Machine-learning estimates, not calculations

estimated r2SCAN+rVV10 run on R-3c Zr3O(0001) on P63/mmc ScAl3C3(0001) (remark: this method failed a lab check: work of separation) finished: work per unit area to separate the interface into two free surfaces = 2 J m-2
estimated r2SCAN+rVV10 run on cubic BaSe(100)/cubic BP(111)A interface finished: work per unit area to separate the interface into two free surfaces = 0.67 J m-2
estimated r2SCAN+rVV10 run on rhombohedral Y2C(0001)/hexagonal ThNi2(10-10) interface finished: work per unit area to separate the interface into two free surfaces = 3.16 J m-2
estimated r2SCAN+rVV10 run on I4/mmm WSi2(001) on P63/mmc MnSb(10-10) finished: work per unit area to separate the interface into two free surfaces = 1.81 J m-2
estimated r2SCAN+rVV10 run on orthorhombic TiGe2(111)/hexagonal Ta3AlC2(0001) interface finished: work per unit area to separate the interface into two free surfaces = 3.78 J m-2
estimated r2SCAN+rVV10 run on hexagonal NbB2(0001)/hexagonal SrCuAs(0001) interface (remark: this method failed a lab check: work of separation) finished: work per unit area to separate the interface into two free surfaces = 1.4 J m-2
estimated r2SCAN+rVV10 run on tetragonal CaZnF4(001)/rhombohedral Sr2NBr(0001) interface finished: work per unit area to separate the interface into two free surfaces = 0.24 J m-2
estimated r2SCAN+rVV10 run on cubic BaNbO3(100)/cubic Cu(110) interface finished: work per unit area to separate the interface into two free surfaces = 1.62 J m-2
estimated r2SCAN+rVV10 run on P63/mmc Be(0001) on P63/mmc MnSb(10-10) finished: work per unit area to separate the interface into two free surfaces = 1.77 J m-2
estimated r2SCAN+rVV10 run on hexagonal Be(0001)/tetragonal Fe2B(211) interface finished: work per unit area to separate the interface into two free surfaces = 4.45 J m-2
estimated r2SCAN+rVV10 run on Imma BaAg2(011) on Pm-3m YPd3(111) finished: work per unit area to separate the interface into two free surfaces = 1.82 J m-2
estimated r2SCAN+rVV10 run on VN(001) covered by CuAu(101) (remark: this method has passed no lab check, and failed one on pairs that react) finished: reversible work per unit area to separate the interface into two free surfaces = 1.54 J m-2
estimated r2SCAN+rVV10 run on cubic SrO(100)/cubic CaO(100) interface finished: work per unit area to separate the interface into two free surfaces = 0.55 J m-2
estimated r2SCAN+rVV10 run on hexagonal TaGe2(0001)/cubic Sc3InN(110) interface finished: work per unit area to separate the interface into two free surfaces = 2.33 J m-2
estimated r2SCAN+rVV10 run on tetragonal NbRu(101)/cubic NaCl(110) interface (remark: this method failed a lab check: work of separation) finished: work per unit area to separate the interface into two free surfaces = 0.76 J m-2
estimated r2SCAN+rVV10 run on monoclinic ZrTe3(001)/hexagonal Cd(0001) interface finished: work per unit area to separate the interface into two free surfaces = 0.58 J m-2
estimated r2SCAN+rVV10 run on Al-ended LiAlO2(101) covered by Ag(111) (remark: this method failed a lab check: a work of adhesion's change between two substrates) finished: reversible work per unit area to separate the interface into two free surfaces = 0.91 J m-2
estimated r2SCAN+rVV10 run on Fddd SrN6(011) on P4/nmm LaCuOSe(102) finished: work per unit area to separate the interface into two free surfaces = 0.49 J m-2
estimated r2SCAN+rVV10 run on Re(0001) on Sr-ended SrHfO3(101) (orthorhombic perovskite structure) (remark: this method failed a lab check: a work of adhesion's change between two substrates) finished: reversible work per unit area to separate the interface into two free surfaces = 1 J m-2
estimated r2SCAN+rVV10 run on NbO(110) covered by Pd(111) (remark: this method has passed no lab check, and failed one on pairs that react) finished: reversible work per unit area to separate the interface into two free surfaces = 3.6 J m-2
estimated r2SCAN+rVV10 run on Fm-3m Li2Se(110) on I-42d AgAlSe2(101) finished: work per unit area to separate the interface into two free surfaces = 0.49 J m-2
estimated r2SCAN+rVV10 run on orthorhombic LaFeO3(100)/cubic Si(100) interface finished: work per unit area to separate the interface into two free surfaces = 2.13 J m-2
estimated r2SCAN+rVV10 run on trigonal Co2AlSi2(0001)/triclinic Bi4O7(010) interface (remark: this method failed a lab check: work of separation) finished: work per unit area to separate the interface into two free surfaces = 1.65 J m-2
estimated r2SCAN+rVV10 run on hexagonal Cd(10-11)/hexagonal Mn5Ge3(10-10) interface finished: work per unit area to separate the interface into two free surfaces = 1.66 J m-2
estimated r2SCAN+rVV10 run on I4/mmm In(110) on C2 Ni5Ge3(110) finished: work per unit area to separate the interface into two free surfaces = 2.2 J m-2
estimated r2SCAN+rVV10 run on tetragonal MnGa(001)/orthorhombic ZrGeTe4(010) interface (remark: this method failed a lab check: work of separation) finished: work per unit area to separate the interface into two free surfaces = 1.47 J m-2
estimated r2SCAN+rVV10 run on tetragonal CuAl2(101)/orthorhombic InI(010) interface (remark: this method failed a lab check: work of separation) finished: work per unit area to separate the interface into two free surfaces = 0.65 J m-2
estimated r2SCAN+rVV10 run on hexagonal Ru(0001)/rhombohedral RbHoS2(0001) interface (remark: this method failed a lab check: work of separation) finished: work per unit area to separate the interface into two free surfaces = 0.38 J m-2
estimated r2SCAN+rVV10 run on orthorhombic V3B4(112)/tetragonal Ti5Si4(100) interface finished: work per unit area to separate the interface into two free surfaces = 3.93 J m-2
estimated r2SCAN+rVV10 run on orthorhombic Cu3Al(001)/TaN(10-10) (P-62m) interface finished: work per unit area to separate the interface into two free surfaces = 3.36 J m-2
estimated r2SCAN+rVV10 run on tetragonal VNi3(112)/orthorhombic PtF4(100) interface (remark: this method failed a lab check: work of separation) finished: work per unit area to separate the interface into two free surfaces = 2.92 J m-2
estimated r2SCAN+rVV10 run on orthorhombic ZrPtGe(100)/monoclinic TaON(111) interface (remark: this method failed a lab check: work of separation) finished: work per unit area to separate the interface into two free surfaces = 2.86 J m-2